Estimated by a model fitted to DFT

Formula; Method; Remark; Result
CuAu(101) on V2O5(001) (shcherbinaite structure); ML-estimated r2SCAN+rVV10; this method failed a lab check: a work of adhesion's change between two substrates; interfacial cleavage energy 0.67 J/m²
C2/m Y2Si2O7(110) on P21/c HfO2(111); ML-estimated r2SCAN+rVV10; -; work of separation (WoS) 1.57 J/m²
Pt3Si (110) (C2/m)/Ga2O3 (01-12) (R-3c); ML-estimated r2SCAN+rVV10; this method failed a lab check: work of separation; work of separation (WoS) 2.08 J/m²
YPd3 (110) (Pm-3m)/Co2MnSi (110) (Fm-3m); ML-estimated r2SCAN+rVV10; -; work of separation (WoS) 3.76 J/m²